A fitted model's guesses for known or invented materials (not simulated directly).

Calculations on tetragonal Ni3SiY (space group No. 107) with ML-r2SCAN yield a 11 component of the elastic stiffness tensor in Voigt notation of 209 GPa.
Calculations on trigonal Bi3Li25O18 (space group No. 147) with ML-r2SCAN yield a 11 component of the elastic stiffness tensor in Voigt notation of 153 GPa.
Calculations on tetragonal Br10MnPb2ScSr (space group No. 123) with ML-r2SCAN+U+rVV10 yield a 11 component of the elastic stiffness tensor in Voigt notation of 45 GPa.
With ML-r2SCAN, we obtain for V13Sn5 (space group P-3m1) a 11 component of the elastic stiffness tensor in Voigt notation of 222 GPa.
With ML-r2SCAN, we obtain for Ca8Ta3Al12Mo (space group I4mm) a 11 component of the elastic stiffness tensor in Voigt notation of 113 GPa.
Calculations on tetragonal B2Ir2LaN (space group No. 115) with ML-r2SCAN yield a 11 component of the elastic stiffness tensor in Voigt notation of 336 GPa.
With ML-r2SCAN, we obtain for monoclinic Ge2Ir3Sn2 (space group No. 12) a 11 component of the elastic stiffness tensor in Voigt notation of 200 GPa.
Calculations on tetragonal In3PtSr2Zn4 (space group No. 115) with ML-r2SCAN yield a 11 component of the elastic stiffness tensor in Voigt notation of 86 GPa.
With ML-r2SCAN, we obtain for cubic AlIrPtSc (space group No. 216) a 11 component of the elastic stiffness tensor in Voigt notation of 188 GPa.
With ML-r2SCAN, we obtain for tetragonal AlNbZn2 (space group No. 123) a 11 component of the elastic stiffness tensor in Voigt notation of 257 GPa.
Calculations on orthorhombic Ag4BaF8Sr (space group No. 70) with ML-r2SCAN yield a 11 component of the elastic stiffness tensor in Voigt notation of 77 GPa.
Calculations on monoclinic FMo3S (space group No. 12) with ML-r2SCAN yield a 11 component of the elastic stiffness tensor in Voigt notation of 198 GPa.
With ML-r2SCAN, we obtain for tetragonal NSc2 (space group No. 129) a 11 component of the elastic stiffness tensor in Voigt notation of 251 GPa.
With ML-r2SCAN+rVV10, we obtain for rhombohedral GeLaS3 (space group No. 148) a 11 component of the elastic stiffness tensor in Voigt notation of 87 GPa.
Calculations on monoclinic Au2HfSSe2 (space group No. 12) with ML-r2SCAN yield a 11 component of the elastic stiffness tensor in Voigt notation of 63 GPa.
With ML-r2SCAN, we obtain for triclinic Ge6Mo5Tc2WZr6 (space group No. 1) a 11 component of the elastic stiffness tensor in Voigt notation of 303 GPa.
Calculations on orthorhombic IrPt2 (space group No. 71) with ML-r2SCAN yield a 11 component of the elastic stiffness tensor in Voigt notation of 461 GPa.
With ML-r2SCAN, we obtain for CoTi2S5 (space group C2/c) a 11 component of the elastic stiffness tensor in Voigt notation of 132 GPa.
With ML-r2SCAN, we obtain for monoclinic Al7Ir3Mg7Ru4Y3 (space group No. 5) a 11 component of the elastic stiffness tensor in Voigt notation of 179 GPa.
With ML-r2SCAN, we obtain for hexagonal F2Hg (space group No. 189) a 11 component of the elastic stiffness tensor in Voigt notation of 137 GPa.
With ML-r2SCAN, we obtain for orthorhombic H8Mg2Na2Ru (space group No. 55) a 11 component of the elastic stiffness tensor in Voigt notation of 82 GPa.
Calculations on tetragonal Ca5Cu4Ir9Rh6Y2 (space group No. 123) with ML-r2SCAN yield a 11 component of the elastic stiffness tensor in Voigt notation of 247 GPa.
Calculations on orthorhombic AgCaSSe2Y (space group No. 63) with ML-r2SCAN yield a 11 component of the elastic stiffness tensor in Voigt notation of 112 GPa.
Calculations on orthorhombic SnTmZn (space group No. 62) with ML-r2SCAN yield a 11 component of the elastic stiffness tensor in Voigt notation of 129 GPa.
With ML-r2SCAN+rVV10, we obtain for orthorhombic LiScSe3Sr (space group No. 63) a 11 component of the elastic stiffness tensor in Voigt notation of 111 GPa.
With ML-r2SCAN, we obtain for tetragonal Bi2OSrTi2 (space group No. 123) a 11 component of the elastic stiffness tensor in Voigt notation of 131 GPa.
Calculations on tetragonal Au4Mg5Sc (space group No. 129) with ML-r2SCAN yield a 11 component of the elastic stiffness tensor in Voigt notation of 109 GPa.
Calculations on trigonal Pd3Sc2Y (space group No. 164) with ML-r2SCAN yield a 11 component of the elastic stiffness tensor in Voigt notation of 161 GPa.
With ML-r2SCAN, we obtain for triclinic Al3B2N5ScTi5 (space group No. 1) a 11 component of the elastic stiffness tensor in Voigt notation of 405 GPa.
Calculations on tetragonal Ni4Si3Y2Zn (space group No. 115) with ML-r2SCAN yield a 11 component of the elastic stiffness tensor in Voigt notation of 234 GPa.
With ML-r2SCAN, we obtain for monoclinic O6V2Zn (space group No. 14) a 11 component of the elastic stiffness tensor in Voigt notation of 195 GPa.
With ML-r2SCAN, we obtain for SrNiRuSi2 (space group I-4m2) a 11 component of the elastic stiffness tensor in Voigt notation of 214 GPa.